Surrogate-model predictions

MgO, Be–La complex (Be_Mg–La_Mg)
functional: estimated DFT-HSE06
remark: shallow levels aren't counted
charge-state transition level (2+/1+) under the CBM: 6.46 eV

monoclinic ZrO2 (space group P21/c, no. 14), Hf–In complex (Hf_Zr–In_Zr)
functional: ML-DFT-HSE06
remark: shallow levels aren't counted
charge-state transition level (0/1-) under the CBM: 4.64 eV